Estimates, from a fitted model

For each compound: ML-estimated characteristic Debye temperature [kelvin]; ML-estimated volume per atom [Å³]
Re6Nd3AlCe | 200 20
TbAlSi3 | 390 18.8
Ir2BaSi2 | 280 20
Pd3Cs2Se4 (Fddd, No. 70) | 130 29
Re3BiBa4O12 | 330 14.7
YbCaI5 | 120 42
NiH4Hf5N3 | 430 10.2
Fe2Ag3Se4 | 180 21